Surrogate-model predictions

compound & space group & system & functional & result \\
\hline
HfSiO4 & I41/amd & carbon substituting for oxygen beside aluminum on the hafnium site & surrogate HSE06 & pair binding energy (Al_Hf(-1) + C_O(+6) → Al_Hf–C_O(+5)) 3.7 eV \\
baddeleyite-type HfO2 & - & complex of Lu substituting for Hf and an extra, interstitial O atom & ML-HSE06 & binding energy (positive if they attract) (Lu_Hf(-1) + O_i(+2) → Lu_Hf–O_i(+1)) 0.91 eV \\
wurtzite GaN & - & interstitial Be next to interstitial Be & surrogate HSE06 & defect-pair binding energy for Be_i(+2) + Be_i(+2) + 3 e⁻ → Be_i–Be_i(+1) -0.05 eV \\
alpha-CaF2 & - & Si substituting for Ca beside Li replacing a Ca atom & ML-HSE06 & defect-pair binding energy for Li_Ca(0) + Si_Ca(+2) → Li_Ca–Si_Ca(+2) 0.67 eV \\
wurtzite AlN & - & nearest-neighbor pair of a Mn atom at an interstitial site and Ge on the Al site & ML-predicted HSE06 & binding energy evaluated at the valence band's top -1.83 eV \\
bulk 2H-MoS2 & - & C on Mo's site next to Sc on Mo's site & ML-predicted HSE06 & pair binding energy (C_Mo(0) + Sc_Mo(-1) → C_Mo–Sc_Mo(-1)) 0.79 eV \\
bulk 2H-WSe2 & - & Cu occupying one W site adjacent to the C_i defect & ML-HSE06 & pair binding energy at total charge 0 2.33 eV \\
monoclinic ZrO2 & - & C at a Zr site paired with Ge substituting for Zr & surrogate HSE06 & Fermi-level-dependent binding energy at the host's own trapped hole's level 0.53 eV \\